monoclinic Sc3HfZr2N6 (P21/m, no. 11) | ML-DFT (r2SCAN) | bulk elastic modulus 242 GPa
KCuO (I4/mmm), (101) surface, from the bulk band edges | ML-hybrid DFT (HSE06) | IP 3.1 eV
tetragonal Nd2O2Te (I4/mmm, no. 139) | ML-DFT (r2SCAN) | static dielectric constant κ 21
BaCaMg4Sb5 (P-31m) | ML-DFT (r2SCAN) | heat of formation -0.7 eV/atom
rhombohedral TlSmO2 (R-3m, no. 166), O antisite on the Tl site | ML-r2SCAN+rVV10 with HSE06 band edges (remark: further charges may be stable; 4f levels left out) | trap level Et − Ev (0/1−) 0.3 eV
Au (111)/La2O3 (0001) stack | ML-r2SCAN+rVV10 with HSE06 band edges | Schottky barrier Φn 3.2 eV
(111) cubic MgNi2Ge surface (Fm-3m, no. 225) | ML-DFT (r2SCAN) | work function 3.3 eV
tetragonal Sc10Ga3Hg3 (I41/a, no. 88) | ML-DFT (r2SCAN) | G 42 GPa